Estimates for ideal, clean interfaces

SrHg (110)/Er (0001); ML-predicted r²SCAN+rVV10; work of separation: 1.7 J/m²
ScGe (001)/Pt<sub>2</sub>Ge<sub>3</sub> (100); ML-predicted r²SCAN+rVV10; work of separation: 2.5 J/m²
Zr<sub>3</sub>O (10-11)/ZrH<sub>2</sub> (101); ML-predicted r²SCAN+rVV10; work of separation: 2.4 J/m²
I4/mmm TiAl3(001) on P-3m1 Sm2O2S(01-11); ML-predicted r²SCAN+rVV10 (remark: this method failed a lab check: work of separation); work of separation: 1.6 J/m²
TiIr<sub>3</sub> (100)/SrBi<sub>2</sub>Ta<sub>2</sub>O<sub>9</sub> (100); ML-predicted r²SCAN+rVV10 (remark: this method failed a lab check: work of separation); work of separation: 3.4 J/m²
Ti<sub>2</sub>O (01-11)/CaMg<sub>2</sub>N<sub>2</sub> (0001); ML-predicted r²SCAN+rVV10 (remark: this method failed a lab check: work of separation); work of separation: 1.2 J/m²
Pt (111)/BaAg<sub>2</sub> (011); ML-predicted r²SCAN+rVV10; work of separation: 2.7 J/m²
CuMnAs (100)/ScCl<sub>3</sub> (0001); ML-predicted r²SCAN+rVV10 (remark: this method failed a lab check: work of separation); work of separation: 0.3 J/m²
ZrIr<sub>3</sub> (111)/ScRh<sub>3</sub> (111); ML-predicted r²SCAN+rVV10; work of separation: 5.3 J/m²
CdTe (110)/ZnF<sub>2</sub> (100); ML-predicted r²SCAN+rVV10; work of separation: 0.5 J/m²
P-6m2 WC(10-11) on Pm-3m LaAlO3(100); ML-predicted r²SCAN+rVV10 (remark: this method failed a lab check: work of separation); work of separation: 2.4 J/m²
BaNb<sub>4</sub>O<sub>6</sub> (001)/BaSb<sub>2</sub>O<sub>6</sub> (11-20); ML-predicted r²SCAN+rVV10 (remark: this method failed a lab check: work of separation); work of separation: 2.1 J/m²